Surrogate-model predictions for materials that may not exist.

| Compound | Theory | Remark | Result |
|---|---|---|---|
| junction between ZnSe and AlAs0.125Sb0.875 grown on GaAs(001) | ML-HSE06 + spin-orbit coupling | this method failed a lab check | conduction band step from ZnSe to AlAs0.125Sb0.875 0.0 eV |
| junction between MgS0.375Se0.625 and ZnTe grown on Hg0.5Mg0.5Se(001) | ML-HSE06 + spin-orbit coupling | this method failed a lab check | conduction band step from MgS0.375Se0.625 to ZnTe 0.3 eV |
| Zn0.1875Mg0.8125Se/AlAs on AlP(001) | ML-HSE06 + spin-orbit coupling | this method failed a lab check | conduction band step from Zn0.1875Mg0.8125Se to AlAs -0.1 eV |
| junction between In0.75Ga0.25As0.9375Sb0.0625 and InP grown on GaAs(001) | ML-HSE06 + spin-orbit coupling | this method failed a lab check | conduction band step from In0.75Ga0.25As0.9375Sb0.0625 to InP 0.4 eV |
| junction between Si0.53125Ge0.46875 and AlAs grown on CdSe(001) | ML-HSE06 + spin-orbit coupling | this method failed a lab check | conduction band step from Si0.53125Ge0.46875 to AlAs 0.6 eV |
| junction between In0.625Al0.375As and MgS0.25Se0.75 grown on InP(001) | ML-HSE06 + spin-orbit coupling | this method failed a lab check | conduction band step from In0.625Al0.375As to MgS0.25Se0.75 0.6 eV |
| junction between In0.9375Al0.0625As0.9375Sb0.0625 and In0.25Al0.75Sb grown on ZnTe(110) | ML-HSE06 + spin-orbit coupling | this method failed a lab check | conduction band step from In0.9375Al0.0625As0.9375Sb0.0625 to In0.25Al0.75Sb 1.2 eV |
| junction between In0.375Ga0.625As and Al0.75Ga0.25As0.875P0.125 grown on InP(001) | ML-HSE06 + spin-orbit coupling | this method failed a lab check | conduction band step from In0.375Ga0.625As to Al0.75Ga0.25As0.875P0.125 0.6 eV |
| InAs0.9375Sb0.0625/GaAs0.4375Sb0.5625 on InAs(110) | ML-HSE06 + spin-orbit coupling | this method failed a lab check | conduction band step from InAs0.9375Sb0.0625 to GaAs0.4375Sb0.5625 0.3 eV |
| junction between Si0.5625Ge0.3125Sn0.125 and Si0.125Ge0.875 grown on GaAs(001) | ML-HSE06 + spin-orbit coupling | this method failed a lab check | conduction band step from Si0.5625Ge0.3125Sn0.125 to Si0.125Ge0.875 0.2 eV |
| In0.5625Ga0.4375As/GaAs on InP(110) | ML-HSE06 + spin-orbit coupling | this method failed a lab check | conduction band step from In0.5625Ga0.4375As to GaAs 0.0 eV |
| junction between Si0.25Ge0.75 and Si0.15625Ge0.84375 grown on GaAs(001) | ML-HSE06 + spin-orbit coupling | this method failed a lab check | conduction band step from Si0.25Ge0.75 to Si0.15625Ge0.84375 0.1 eV |
| GaAs0.3125Sb0.6875/In0.5625Al0.4375As on InP(001) | ML-HSE06 + spin-orbit coupling | this method failed a lab check | conduction band step from GaAs0.3125Sb0.6875 to In0.5625Al0.4375As -0.2 eV |
| Zn0.375Cd0.625S/MgS0.75Te0.25 on Ge(110) | ML-HSE06 + spin-orbit coupling | this method failed a lab check | conduction band step from Zn0.375Cd0.625S to MgS0.75Te0.25 1.0 eV |
| junction between Hg0.25Zn0.6875Cd0.0625S0.5Se0.5 and In0.5625Al0.4375As grown on InP(110) | ML-HSE06 + spin-orbit coupling | this method failed a lab check | conduction band step from Hg0.25Zn0.6875Cd0.0625S0.5Se0.5 to In0.5625Al0.4375As 0.5 eV |
| junction between AlSb and In0.375Al0.625As0.375Sb0.625 grown on GaSb(001) | ML-HSE06 + spin-orbit coupling | this method failed a lab check | conduction band step from AlSb to In0.375Al0.625As0.375Sb0.625 -0.3 eV |
| junction between ZnO and Mg0.125Cd0.125Zn0.75O grown on Cd0.25Zn0.75O(0001) | ML-HSE06 + spin-orbit coupling | this method failed a lab check | conduction band step from ZnO to Mg0.125Cd0.125Zn0.75O -0.1 eV |
| GaP0.3125Sb0.6875/Ge on Ge(001) | ML-HSE06 + spin-orbit coupling | this method failed a lab check | conduction band step from GaP0.3125Sb0.6875 to Ge -0.2 eV |
| Al0.375Ga0.625As0.0625Sb0.9375/Al0.75Ga0.25Sb on GaSb(110) | ML-HSE06 + spin-orbit coupling | this method failed a lab check | conduction band step from Al0.375Ga0.625As0.0625Sb0.9375 to Al0.75Ga0.25Sb 0.2 eV |
| junction between GaAs0.125Sb0.875 and In0.6875Ga0.3125P0.5Sb0.5 grown on In0.81Al0.19As(001) | ML-HSE06 + spin-orbit coupling | this method failed a lab check | conduction band step from GaAs0.125Sb0.875 to In0.6875Ga0.3125P0.5Sb0.5 -0.3 eV |
| InP/AlAs0.6875Sb0.3125 on AlAs0.625P0.375(001) | ML-HSE06 + spin-orbit coupling | this method failed a lab check | conduction band step from InP to AlAs0.6875Sb0.3125 0.1 eV |
| junction between Al0.3125Ga0.6875As0.4375Sb0.5625 and In0.625Ga0.375As grown on InP(001) | ML-HSE06 + spin-orbit coupling | this method failed a lab check | conduction band step from Al0.3125Ga0.6875As0.4375Sb0.5625 to In0.625Ga0.375As -0.9 eV |
| junction between In0.6875Al0.3125P and InAs grown on GaAs(001) | ML-HSE06 + spin-orbit coupling | this method failed a lab check | conduction band step from In0.6875Al0.3125P to InAs -0.9 eV |
| junction between Si0.25Ge0.65625Sn0.09375 and Si0.21875Ge0.75Sn0.03125 grown on GaAs(001) | ML-HSE06 + spin-orbit coupling | this method failed a lab check | conduction band step from Si0.25Ge0.65625Sn0.09375 to Si0.21875Ge0.75Sn0.03125 0.0 eV |